Estimates for ideal, clean interfaces

With estimated r2SCAN+rVV10, we obtain for P3̄m1 Sm₂O₂S(0001) on Cmcm KCuO₂(010) a separation work of 0.18 J/m².

Calculations on R3̄m RbTmO₂(0001) on P2/c YTaO₄(010) with estimated r2SCAN+rVV10 yield a separation work of 0.27 J/m².

Calculations on I4̄2d SiO₂(101) on R3̄m YOF(0001) with estimated r2SCAN+rVV10 yield a separation work of 1.72 J/m².

Calculations on P6₄22 TaSi₂(101̄1) on R3̄m NaErS₂(101̄1) with estimated r2SCAN+rVV10 (remark: this method failed a lab check: work of separation) yield a separation work of 1.21 J/m².

With estimated r2SCAN+rVV10, we obtain for P3̄m1 CaZn₂P₂(0001) on P4̄2₁m BaS₃(101) a separation work of 0.51 J/m².

Calculations on Fm-3m Co2FeAl(100) on P4/mmm MnPd(101) with estimated r2SCAN+rVV10 yield a separation work of 3.52 J/m².

With estimated r2SCAN+rVV10, we obtain for Fd3̄m TiW(111) [bcc (111)] on P6₃/mmc Ti(0001) a separation work of 5.05 J/m².

With estimated r2SCAN+rVV10, we obtain for Pm3̄n Nb₃Te(100) on P2/c GdTaO₄(001) (remark: this method failed a lab check: work of separation) a separation work of 1.73 J/m².

Calculations on Fd3̄m LuIr₂(111) on Pm3̄m CoGa(111) with estimated r2SCAN+rVV10 yield a separation work of 4.08 J/m².

With estimated r2SCAN+rVV10, we obtain for P63/mmc MnSb(10-10) on Fd-3m Bi2Ir2O7(110) a separation work of 2.04 J/m².

Calculations on Im3̄m Ta(111) on Fd3̄m LaRu₂(111) with estimated r2SCAN+rVV10 yield a separation work of 3.61 J/m².

Calculations on P63/mmc Ti(0001) on Pnma TlF3(101) with estimated r2SCAN+rVV10 (remark: this method failed a lab check: work of separation) yield a separation work of 9.54 J/m².